Values estimated by a neural network for materials that may not exist:

* Cu4AuAl5 (space group No. 123): ML-r2SCAN daylight transmission at 10 nm thickness 14.1 %
* Pd3Pt3Sc2 (space group Pmmm): ML-r2SCAN CIELAB lightness 82.2
* CaNi2Zn5 (space group No. 71): ML-r2SCAN average sound velocity 2.32 km/s
* Ca2Ge3O8 (space group P4332), at 300 K: ML-r2SCAN volumetric heat capacity at constant volume 2.50 MJ/(m³ K)
* K3Ag2HF6 (space group No. 139): ML-r2SCAN + spin-orbit coupling energy separation of the spin-split conduction bands 0.0 meV
* GaS (space group No. 187), point defect F_{S}: ML-DD-RSH-CAM (remark: further charges may be stable) transition level ε(0/−) measured down from the CBM 1.12 eV
* Hf2ZrN (space group Immm): ML-r2SCAN average phonon frequency 229 cm^-1
* La2IrPtPo4 (space group Amm2): ML-r2SCAN daylight transmission at 10 nm thickness 32.0 %
* Nb4Co2Si6Pt3 (space group No. 121): ML-r2SCAN product of resistivity and mean free path 37.7 ×10⁻¹⁶ Ω m²
* PdSb3Se6 (space group No. 148): ML-r2SCAN Fermi-surface rms average of v_F 3.24 ×10⁵ m/s
* Fr3Zn2HF6 (space group No. 139): ML-r2SCAN shifted to the HSE06 gap index of refraction for c-polarized light (589 nm) 1.66
* Ca2PtAuGa4 (space group No. 38): ML-r2SCAN minimum Drude plasma frequency over polarization directions 4.37 eV
* YH2Br (space group No. 166): ML-r2SCAN+rVV10 largest phonon band gap 295 cm^-1
* Bi4MnS7 (space group No. 12): ML-r2SCAN+rVV10 shifted to the HSE06 gap direct absorption coefficient at 589 nm 2.2 per μm
* Pa5In5O16 (space group No. 186): ML-r2SCAN single-crystal elastic constant C13 81 GPa
* RbGaO2 (space group No. 15): ML-r2SCAN+U E-modulus 64 GPa